These calculated values have been blurred a little, so none is exact.

Modelling C in place of As at the interface of In0.25Ga0.75As on GaAs(001) (1.56×10¹⁴ per cm²) with approximate r²SCAN, one finds that the impurity segregation energy (interface minus bulk GaAs) is -0.11 eV.
With approximate HSE06, the segregation energy relative to bulk germanium for silicon occupying the germanium site at the interface of GaAs grown on (001)-oriented germanium (1.55×10¹⁴ per cm²) is -0.1 eV.
For Mg_Ge or Mg_Si at the Si0.5Ge0.5/Ge(001) heterointerface (0.78×10¹⁴ per cm²) (remark: the alloy is an ordered stand-in), the approximate r²SCAN impurity segregation energy (interface minus bulk Si0.5Ge0.5) is -0.4 eV.
For Tl substituting for Ge or Si at the interface of Ge grown on Si0.25Ge0.75(001) (0.79×10¹⁴ per cm²) (remark: the alloy is an ordered stand-in), the segregation energy relative to bulk germanium at the approximate r²SCAN level of theory is about -0.1 eV.
The approximate HSE06 value of the segregation energy relative to bulk silicon for O_i at the Si/Si0.75Ge0.25(001) heterointerface (1.66×10¹⁴ per cm²) (remark: the alloy is an ordered stand-in; a nearly equal site gives another shift) is about -0.04 eV.
Density functional theory with approximate r²SCAN puts the segregation energy relative to bulk silicon for the chlorine interstitial defect at the interface formed by Si0.75Ge0.25 on the (001) face of silicon (1.69×10¹⁴ per cm²) (remark: the alloy is an ordered stand-in) at -0.10 eV.
The predicted segregation energy relative to bulk silicon for Pb in place of Ge or Si at the interface of Si on Si0.75Ge0.25(001) (0.83×10¹⁴ per cm²) (remark: the alloy is an ordered stand-in), using approximate r²SCAN, is about 0.0 eV.
Checked the approximate r²SCAN impurity segregation energy (interface minus bulk Si0.5Ge0.5) for In in place of Ge or Si at the interface of Si0.5Ge0.5 on Si(110) (1.19×10¹⁴ per cm²) (remark: the alloy is an ordered stand-in) and got about -0.02 eV.
For the bromine interstitial defect at the interface formed by Si0.5Ge0.5 on the (110) face of silicon (1.19×10¹⁴ per cm²) (remark: another sort of site lies lower; the alloy is an ordered stand-in), we find the approximate r²SCAN impurity segregation energy (interface minus bulk Si0.5Ge0.5) to be 0.0 eV.
Approximate r²SCAN | Se_Ge or Se_Si at the Ge/Si(001) interface (1.69×10¹⁴ per cm²) | segregation energy relative to bulk silicon | 0.07 eV
The approximate r²SCAN functional places the impurity segregation energy (interface minus bulk Si0.5Ge0.5) for lead occupying Ge or Si lattice sites at the interface of Si0.5Ge0.5 on (001)-oriented silicon (0.84×10¹⁴ per cm²) (remark: the alloy is an ordered stand-in) at about 0.05 eV.
We report the approximate HSE06 impurity segregation energy (interface minus bulk In0.25Ga0.75N) for P_N at the In0.25Ga0.75N/GaN(0001) interface (2.85×10¹⁴ per cm²) as about -0.10 eV.
